Machine-learning estimates, not calculations

polar orthorhombic HfO2 (Pca21), nitrogen substituting for oxygen next to a missing hafnium atom by ML-predicted HSE06 -> reaction energy gain for N_O(+1) + v_Hf(-1) → N_O–v_Hf(0) 4.27 eV
SiC (F-43m), Ti hopping via vacancies, 3C, on Si's site, paired with a vacancy of Si, charge +4 by ML-predicted HSE06 -> migration energy 4.86 eV